ML estimates for possibly hypothetical materials (not first-principles results):

Crystal	Method	Remark	Result
tetragonal NbP (103) on top of rhombohedral Th3N4 (0001)	ML-r2SCAN+rVV10 with HSE06 band edges	this method failed a lab check	n-type SBH 0.9 eV
amorphous Se9Sb12S79	ML-r2SCAN+D3	a learned potential made the glass	estimated band gap excluding tail states 1.8 eV
amorphous (Al2O3)0.8(B2O3)0.09(P2O5)0.07(Y2O3)0.04	ML-DFT (r2SCAN)	a learned potential made the glass	static dielectric constant 8
amorphous Al61Sr15Sc12La12 oxide	ML-DFT (r2SCAN)	a learned potential made the glass	ΔEf -3.3 eV/atom